Values estimated by a neural network (not first-principles results)

Formula & Symmetry & Functional & Imaginary dielectric function ε$_{2}$ (interband only) at 3 eV \\
\hline
Co$_{5}$Ga$_{3}$AlSc$_{3}$Hf$_{2}$ & I4/mcm, tetragonal & ML-DFT (r2SCAN) & 15.3 \\
Sn$_{8}$AlHf$_{4}$Mn$_{3}$ & R$\bar{3}$m, rhombohedral & ML-DFT (r2SCAN) & 17.1 \\
Sc2RhGa8 & P4/mmm & ML-DFT (r2SCAN) & 16.8 \\
InCa$_{2}$MgN & P4/mmm, tetragonal & ML-r²SCAN+rVV10 & 8.4 \\
Y$_{3}$As$_{2}$S & Immm, orthorhombic & ML-DFT (r2SCAN) & 7.21 \\
ScSn3 & Cmcm & ML-DFT (r2SCAN) & 17.6 \\
Hf2Zr3Mg3 & Immm & ML-DFT (r2SCAN) & 13.3 \\
Mn$_{2}$Co$_{3}$La$_{2}$ & C2/m, monoclinic & ML-DFT (r2SCAN) & 15.3 \\